Learned estimates of DFT results for materials that may not exist (not simulated directly):

At the ML-r2SCAN+rVV10 level, Fm-3m PbTe(100) on P-31m CaSb2O6(10-11) (remark: this method failed a lab check) shows a work of separation of 0.60 J/m².

According to ML-r2SCAN+rVV10, P3121 GaPO4(10-12) on P-4m2 InGaAs2(100) [zincblende (110)] (remark: this method failed a lab check) has a work of separation of 1.12 J/m².

According to ML-r2SCAN+rVV10, LaSb(100)/monoclinic Ga2O3(100) (remark: this method failed a lab check) has a work of separation of 0.63 J/m².

At the ML-r2SCAN+rVV10 level, AlN(10-10)/Sb2Te2Se(0001) (remark: this method failed a lab check) shows a work of separation of 0.48 J/m².

At the ML-r2SCAN+rVV10 level, Pd2B(010)/BaAl2O4(0001) (remark: this method failed a lab check) shows a work of separation of 1.35 J/m².

According to ML-r2SCAN+rVV10, LiCl(100)/InS(100), lattice match 3 (remark: this method failed a lab check) has a work of separation of 0.15 J/m².

According to ML-r2SCAN+rVV10, hexagonal CdS(10-10)/Cu(111) (remark: this method failed a lab check) has a work of separation of 1.40 J/m².

At the ML-r2SCAN+rVV10 level, Fddd Ag2SeO4(111) on Aea2 Si2CN4(100) (remark: this method failed a lab check) shows a work of separation of 1.30 J/m².

At the ML-r2SCAN+rVV10 level, BaCO3(101)/cubic ZrO2(110), lattice match 2 (remark: this method failed a lab check) shows a work of separation of 1.12 J/m².

According to ML-r2SCAN+rVV10, RuP2(101)/NaMgAs(001) (remark: this method failed a lab check) has a work of separation of 0.78 J/m².

According to ML-r2SCAN+rVV10, P63/mmc CuS(0001) on P63mc GaN(0001)A (remark: this method failed a lab check) has a work of separation of 1.94 J/m².

According to ML-r2SCAN+rVV10, LaTaO4(100)/Ni3P(110) (remark: this method failed a lab check) has a work of separation of 1.14 J/m².

According to ML-r2SCAN+rVV10, Fm-3m RbI(100) on F-43m BP(100), fit 2 (remark: this method failed a lab check) has a work of separation of 0.27 J/m².

According to ML-r2SCAN+rVV10, GdAlO3(100)/Gd2Ti2O7(100) (remark: this method failed a lab check) has a work of separation of 1.85 J/m².

According to ML-r2SCAN+rVV10, Cu(111)/NbSe2(0001), lattice match 2 (remark: this method failed a lab check) has a work of separation of 1.45 J/m².

According to ML-r2SCAN+rVV10, Rb2TeCl6(111)/BeTe(110) (remark: this method failed a lab check) has a work of separation of 0.18 J/m².

At the ML-r2SCAN+rVV10 level, BaSi2O5(100)/SrHCl(001) (remark: this method failed a lab check) shows a work of separation of 0.22 J/m².

According to ML-r2SCAN+rVV10, P6/mmm VB2(10-12) on Fm-3m TiC(100) (remark: this method failed a lab check) has a work of separation of 4.00 J/m².

At the ML-r2SCAN+rVV10 level, Zn3P2(001)/TiSi(210) (remark: this method failed a lab check) shows a work of separation of 1.40 J/m².

At the ML-r2SCAN+rVV10 level, Pnma CaSc2O4(100) on Fd-3m LuIr2(100) (remark: this method failed a lab check) shows a work of separation of 2.19 J/m².

According to ML-r2SCAN+rVV10, YB12(111)/Cu2WS4(001) (remark: this method failed a lab check) has a work of separation of 0.81 J/m².

According to ML-r2SCAN+rVV10, P63/mmc PtSb(10-11) on I-42d MgSiAs2(110) (remark: this method failed a lab check) has a work of separation of 1.54 J/m².

At the ML-r2SCAN+rVV10 level, Co2MnAl(110)/Sb2S3(101), lattice match 2 (remark: this method failed a lab check) shows a work of separation of 2.14 J/m².

According to ML-r2SCAN+rVV10, SiO2(100) (P41212)/Ca3Ti2O7(100) (remark: this method failed a lab check) has a work of separation of 2.52 J/m².